{"compound": "Tl2In2Rh5O13", "space_group": "Cmcm", "method": "ML-r2SCAN+U", "net magnetization [μB per atom]": 0.006}
{"compound": "Hf3NiPd3", "space_group": "C2/m", "method": "ML-r²SCAN", "transport spin polarization P_t [%]": -1}
{"compound": "Er4Sc2OsPdRu2", "space_group": "P-62m", "method": "ML-r²SCAN", "lowest plasmon energy [eV]": 11.9}
{"compound": "ZrGa2-type TiAl2", "system": "neutral vacant Ti site, Ti-rich", "method": "ML-r²SCAN", "change in net magnetisation [μB]": 0.00}
{"compound": "Ca2Ge6Te", "space_group": "P-3m1", "method": "ML-r²SCAN", "imaginary permittivity ε″ at 633 nm": 15.5}
{"compound": "La2MgPt3Ga4", "space_group": "P-4m2", "method": "ML-r²SCAN", "V/N [Å³ per atom]": 20.0}
{"compound": "Sc2Pt6CuB", "space_group": "R-3m", "method": "ML-r²SCAN", "Im ε_inter at ħω = 0.5 eV": 43.2}
{"compound": "C12H16OSi", "space_group": "P21", "method": "ML-r2SCAN+rVV10", "C13 [GPa]": 7}
{"compound": "CaVP2O7", "space_group": "P-1", "method": "ML-r²SCAN", "vibrational Helmholtz free energy at 200 K [meV per atom]": 83.2}
{"compound": "Ce3Be", "space_group": "P63/mmc", "method": "ML-r²SCAN", "N(E_F) [per eV per atom]": 1.49}
{"compound": "Fr3CsMo4O12F4", "space_group": "Imm2", "method": "ML-r2SCAN shifted to the HSE06 gap", "predicted energy difference ΔE (absorption onset minus band gap) [eV]": 0.158}
{"compound": "LaAu7Zn5", "space_group": "Imm2", "method": "ML-r²SCAN", "transverse speed of sound [km/s]": 1.32}
{"compound": "ScW2Fe9", "space_group": "R-3m", "method": "ML-r²SCAN", "worst-axis resistivity scaling figure of merit ρ_0 × λ [×10⁻¹⁶ Ω m²]": 21.4}
{"compound": "YBi3Se6", "space_group": "P21/m", "method": "ML-r²SCAN", "predicted band gap volume deformation potential [eV]": -0.75}
{"compound": "Tl4(SO4)Te", "space_group": "P213", "method": "ML-r²SCAN", "binding energy of the electron polaron [meV]": 50}
{"compound": "Pd3Zn2As", "space_group": "Cmmm", "method": "ML-r²SCAN", "reflectivity for light of wavelength 633 nm [%]": 60.0}